Estimated by a model fitted to DFT

| crystal | space group | case | functional | remark | result |
|---|---|---|---|---|---|
| monoclinic HfO2 | P21/c | Se on O's site next to Ta on Hf's site | surrogate HSE | shallow levels aren't counted | transition level above valence band (0/-1) 4.88 eV |
| 4H-silicon carbide | - | P_Si–V_Si center | surrogate HSE | - | binding energy (positive if they attract) (P_Si(+1) + v_Si(-4) → P_Si–v_Si(-3)) 1.92 eV |